These calculated values have been blurred a little, so none is exact.

The predicted valence offset (film less substrate) for Gd2Sn2O7 (110) deposited on HfS3 (001) (remark: 4f levels left out), using approximate r2SCAN+rVV10 with HSE06 band edges, is 0.41 eV.
For reference, the approximate r2SCAN+rVV10 with HSE06 band edges valence offset (film less substrate) for F-43m BP(111)B on P63/mmc GaSe(0001) is about -0.4 eV.
In the approximate r2SCAN+rVV10 with HSE06 band edges description of Sc4C3 (110) deposited on tetragonal BaTiO3 (110), the valence offset (film less substrate) is about 3.73 eV.
[approximate r2SCAN+rVV10 with HSE06 band edges] The valence offset (film less substrate) for GaSb (110) deposited on RbLaSe2 (10-14) is about 0.99 eV.
Checked the approximate r2SCAN+rVV10 with HSE06 band edges valence offset (film less substrate) for Bi2Te2Se (0001) deposited on ZnTe (111)B and got -0.8 eV.
Going by approximate r2SCAN+rVV10 with HSE06 band edges, the valence offset (film less substrate) for La2Zr2O7 (110) deposited on HfPdSn (110) should be about -3.43 eV.
As for Sr2ZnN2 (110) deposited on KLaTe2 (10-14), the valence offset (film less substrate) with approximate r2SCAN+rVV10 with HSE06 band edges comes out at about -0.74 eV.
The approximate r2SCAN+rVV10 with HSE06 band edges data give the valence offset (film less substrate) for R-3m CaCN2(01-12) on R-3m Bi2Te2Se(0001) as about -0.45 eV.
In the case of YNiSb (110) deposited on TiS2 (0001), the valence offset (film less substrate) from approximate r2SCAN+rVV10 with HSE06 band edges is -0.1 eV.
When La2Pd2O5 (100) deposited on AlInN2 (110) [wurtzite (10-10)] is treated with approximate r2SCAN+rVV10 with HSE06 band edges, the valence offset (film less substrate) is -1.02 eV.
Method: approximate r2SCAN+rVV10 with HSE06 band edges; property: valence offset (film less substrate); structure: Bi2O3 (010) deposited on Te (10-10); value: about -1.88 eV.
For Fm-3m K2S(110) on P42/nmc HfO2(100), the valence offset (film less substrate) expected from approximate r2SCAN+rVV10 with HSE06 band edges is about 1.43 eV.
Property: valence offset (film less substrate); system: Ba3As2O8 (0001) deposited on Bi2Se3 (0001); approximate r2SCAN+rVV10 with HSE06 band edges value: about 0.3 eV.
Estimated valence offset (film less substrate) for cubic C (111) deposited on hexagonal ZnS (0001)A [4H polytype] (approximate r2SCAN+rVV10 with HSE06 band edges): about -0.76 eV.
In the case of Li2O (111) deposited on AgCoO2 (0001), the valence offset (film less substrate) from approximate r2SCAN+rVV10 with HSE06 band edges is about -2.68 eV.
